# Values estimated by a neural network for materials that may not exist

ML-r²SCAN+rVV10 run on CdHgCs2Cl6 [Fm-3m] finished: average electron effective mass = 0.253 mₑ